# Properties predicted by machine learning for known or invented materials (not calculations)

According to ML-r2SCAN+rVV10, the YF3(010)/Pb(001) interface (remark: this method failed a lab check) has an ideal work of separation (W_sep) of 0.25 J/m2.
At the ML-HSE06 hybrid DFT level, orthorhombic BaAgF4 (space group Cmmm) shows a predicted electronic band gap of 2.55 eV.
At the ML-r2SCAN+rVV10 on a learned potential's paths level, Zn migration by the interstitial mechanism in ZnS (space group P63mc) (charge: 2, path: the easiest) shows a migration energy barrier of 0.55 eV.
At the ML-r2SCAN+rVV10 level, the monoclinic InCs3As2(100) surface (space group P2_1/c) (from the bulk band edges) shows an ionisation energy of 2.14 eV.